Values estimated by a neural network for possibly hypothetical materials

[ML-r2SCAN+rVV10] La5Po2Te2I (P-42m, #111), (001) surface: vacuum work function = 2.86 eV
[ML-r²SCAN] Co2PtGe6 (C2/m, #12), (131) surface: E_surf = 1.06 J/m²
[ML-HSE06] calcium orthostannate (P42/ncm, #138): predicted band gap E_g = 4.71 eV
[ML-r²SCAN] a-SiO2/(Nd,La)O_x/a-HfO2 (interlayer with Nd:La = 50:50 and 3.6×10¹⁴ cations cm⁻²) (remark: a learned potential made the glass; this method failed a lab check; the HfO2 is largely crystalline): ΔVt = -0.621 V